Formula & Symmetry & Case & Theory & Remark & (+/0) defect level above the top of the valence band [eV] \\
\hline
BaAl2(P2O7)2 & P-1 & F on O's site & ML-r2SCAN with HSE06 band edges & further charges may be stable & 4.5 \\
lutetium niobate & C2/c & O-site Br (BrO) & ML-HSE & further charges may be stable & 3.8 \\
Cd$_{2}$MgS$_{3}$ & Imm2 & Mg-site Fe (FeMg) & ML-HSE & further charges may be stable & 1.0 \\
In$_{3}$Sc$_{2}$YSe$_{6}$ & C2/m & Y-site Zr (ZrY) & ML-DD-RSH-CAM & further charges may be stable & 0.3 \\